Values estimated by a neural network for materials that may not exist (not calculations)

| Compound | Space group | Functional | Ionization potential [eV] |
|---|---|---|---|
| PbNi2O4(111) surface | Pbam, no. 55 | ML-r2SCAN+rVV10 | 5.64 |